compound & method & remark & work of separation [J/m²] \\
\hline
orthorhombic bismuth tantalate (100)/zircon-type yttrium orthovanadate (100) junction & ML-r2SCAN+rVV10 & this method failed a lab check & 1.10 \\
Pa-3 CoS2(100) on Fm-3m Al(111) & ML-r2SCAN+rVV10 & this method failed a lab check & 1.27 \\